Estimates, from a fitted model

# ML-estimated lattice constant [nm]; ML-estimated incompressibility [GPa]; ML-estimated shear modulus μ [GPa]; ML-estimated Debye temperature θ_D [K]
TmMn2Ga2 [I4/mmm] 0.4529 85 49 308
Li$_{2}$Sb$_{0.4}$Ga$_{0.6}$Rh [F-43m, #216] 0.640 80 34 310
La$_{0.06}$Sc$_{1.94}$RuB$_{2}$Rh$_{5}$ [P4/mbm, #127] 0.971 224 100 393
Re$_{7}$P$_{3}$ [I-43m, #217] 0.714 315 130 359
YTlS2O6 [Pa-3] 0.893 35.9 17 255
SrPb$_{2}$ [P6$_{3}$/mmc, #194] 0.4900 33.5 16 146
YbInNi4 [F-43m] 0.723 144 51 286
Mo0.13Pd0.87 [Fm-3m] 0.5893 206 67 309